# Output of a DFT surrogate for materials that may not exist

With ML-r²SCAN+rVV10, we obtain for Ta5V6W9S40 (tantalum vanadium tungsten sulfide) (space group Pc) a Poisson ratio of 0.22. Calculations on ZrFe2Cu intermetallic (space group I4/mmm) with ML-r2SCAN meta-GGA yield a Poisson ratio of 0.35.